Surrogate-model predictions (not calculations).

[ML-r²SCAN] cubic Al₂Pt [#225]: resistivity times mean free path = 8 ×10⁻¹⁶ Ω m²
[ML-r²SCAN] FrCa2 [P63/mmc]: interband ε2 (0.5 eV) = 61
[ML-r2SCAN shifted to the HSE06 gap] monoclinic ThZrF₈ [#14]: birefringence at 589 nm = 0.020
[ML-r²SCAN] Ti4Ta2C5 [C2/m]: resistivity times mean free path along worst axis = 23 ×10⁻¹⁶ Ω m²
[ML-r²SCAN] monoclinic Y₂Au [#12]: lowest plasma frequency = 1.9 eV
[ML-GGA-PBEsol] hexagonal YThAl₂Ni₈ [#191]: size of the spin polarisation at Fermi level = 7 %
[ML-r²SCAN] tetragonal Ca₃YGa₄ [#123]: Poisson ratio = 0.24
[ML-r2SCAN+rVV10] NaTmS₂ (101̄4) grown on MgPdF₆ (0001): shortest distance across = 2.1 Å
[ML-HSE06 + spin-orbit coupling] Zn0.4375Cd0.5625Se/In0.625Al0.375P on InP(110): predicted first layer's gap = 1.7 eV
[ML-GGA-PBEsol] orthorhombic Ho₂Ni₂Pt [#71] (remark: 4f moments left out): net magnetic moment = 0.00 μB per atom
[ML-r²SCAN] YP [R-3m]: interband ε2 (2 eV) = 10
[ML-r²SCAN] orthorhombic calcium carbodiimide [#62]: electron density of states mass = 1.5 m_e